Machine-learning estimates, not calculations

{"compound": "Ti₂AlN(0001) on SnF₃(111)", "method": "ML-r²SCAN+rVV10", "remark": "this method failed a lab check: work of separation", "work per unit area to separate the interface into two free surfaces [J/m2]": 2.91}
{"compound": "FeNi(101) on K₂S(111)", "method": "ML-r²SCAN+rVV10", "remark": "this method failed a lab check: work of separation", "work per unit area to separate the interface into two free surfaces [J/m2]": 0.41}
{"compound": "Ru(101̄0) on Sr₃SnO(110)", "method": "ML-r²SCAN+rVV10", "work per unit area to separate the interface into two free surfaces [J/m2]": 2.02}
{"compound": "TiSi(110) on SnTe(110)", "method": "ML-r²SCAN+rVV10", "remark": "this method failed a lab check: work of separation", "work per unit area to separate the interface into two free surfaces [J/m2]": 1.2}
{"compound": "Fm-3m Cu(110) on P63/mmc K3Sb(0001)", "method": "ML-r²SCAN+rVV10", "remark": "this method failed a lab check: work of separation", "work per unit area to separate the interface into two free surfaces [J/m2]": 0.88}
{"compound": "P21/c Co2Al9(101) on R-3 Ba2BiSbO6(10-11)", "method": "ML-r²SCAN+rVV10", "remark": "this method failed a lab check: work of separation", "work per unit area to separate the interface into two free surfaces [J/m2]": 2.07}
{"compound": "Nb(111) on Mg₂Sn(111)", "method": "ML-r²SCAN+rVV10", "remark": "this method failed a lab check: work of separation", "work per unit area to separate the interface into two free surfaces [J/m2]": 2.86}
{"compound": "CaUO₄(011̄2) on ZnSe(100)", "method": "ML-r²SCAN+rVV10", "work per unit area to separate the interface into two free surfaces [J/m2]": 0.63}